Properties predicted by machine learning for known or invented materials.

Q: What does ML-r²SCAN+rVV10 give for the TaIr3(100)/Sb2Te3(0001) interface (remark: this method failed a lab check)?
A: The separation work is 2.5 J m⁻².

Task: estimate the ML-r²SCAN+rVV10 result for the NaBr(100)/Ti3AlN(100) interface (remark: this method failed a lab check).
Answer: separation work 0.7 J m⁻²

Q: What does ML-r²SCAN+rVV10 give for the YNi2(110)/NbAu2(10-10) interface (remark: this method failed a lab check)?
A: The separation work is 4.3 J m⁻².

Q: What does ML-r²SCAN+rVV10 give for Pm-3m HoTl(110) on Cmcm La3TaO7(001) (remark: this method failed a lab check)?
A: The separation work is 1.9 J m⁻².